Neural-network predictions for real and hypothetical materials:

ML-r2SCAN+rVV10 run on ordered AlAs0.5P0.5 (11-20) [R3m, no. 160], from the bulk band edges finished: ionization energy = 5.70 eV
ML-r2SCAN run on Zr2CaO5 (001) [Cmcm, no. 63], from the bulk band edges finished: ionization energy = 5.56 eV
ML-r2SCAN run on BaAsO6P (001) [P21/c, no. 14], from the bulk band edges finished: ionization energy = 7.43 eV
ML-r2SCAN run on ordered Mg0.5Cd0.5Se (100) [Pc, no. 7], from the bulk band edges finished: ionization energy = 6.39 eV
ML-r2SCAN run on double perovskite TaLa2NaO6 (11-1), from the bulk band edges finished: ionization energy = 5.33 eV
ML-HSE06 run on Mg2HF3 [Amm2], (011) surface, from the bulk band edges finished: ionization energy = 8.20 eV
ML-r2SCAN+rVV10 run on Cd3NaRbS4 (001) [Cm, no. 8], from the bulk band edges finished: ionization energy = 3.77 eV
ML-r2SCAN run on NpAc6O12 (10-14) [R-3, no. 148], from the bulk band edges finished: ionization energy = 4.50 eV